# Neural-network predictions for materials that may not exist (not calculations)

[ML-DFT (r2SCAN)] Ta host with Tc solute at T = 650 K: ΔG_seg at grain boundaries = -0.18 eV
[ML-DFT (r2SCAN)] Li in Mo at 850 K: ΔG_seg at grain boundaries = -0.56 eV
[ML-DFT (r2SCAN)] Sc in Cu at 650 K: ΔG_seg at grain boundaries = -0.81 eV
[ML-DFT (r2SCAN)] Al host with Mn solute at T = 400 K: ΔG_seg at grain boundaries = -0.10 eV
[ML-DFT (r2SCAN)] Ag host with Hg solute at T = 900 K: ΔG_seg at grain boundaries = -0.12 eV
[ML-DFT (r2SCAN)] N in Cu at 700 K: ΔG_seg at grain boundaries = -0.59 eV
[ML-DFT (r2SCAN)] Bi in Ag at 450 K: ΔG_seg at grain boundaries = -0.36 eV
[ML-DFT (r2SCAN)] Sr in Ir at 650 K: ΔG_seg at grain boundaries = -2.28 eV
[ML-DFT (r2SCAN)] W host with Bi solute at T = 750 K: ΔG_seg at grain boundaries = -2.32 eV
[ML-DFT (r2SCAN)] Mo host with Ca solute at T = 650 K: ΔG_seg at grain boundaries = -1.46 eV
[ML-DFT (r2SCAN)] Al host with Na solute at T = 850 K: ΔG_seg at grain boundaries = -0.76 eV
[ML-DFT (r2SCAN)] Sc in Ni at 750 K: ΔG_seg at grain boundaries = -0.91 eV